* BeTe(110) covered by ZrIr₃(111): ML-r2SCAN+rVV10 with HSE06 band edges (remark: this method failed a lab check) electron barrier 1.3 eV
* YNi₄Pb₂ (#140): ML-r²SCAN plasma frequency 3.1 eV
* FeCu₂BO₈ (#44): ML-r2SCAN+rVV10 hole mass 2.9 m_e
* LiPtIn₄(100) surface (#215): ML-r²SCAN surface energy 0.8 J/m2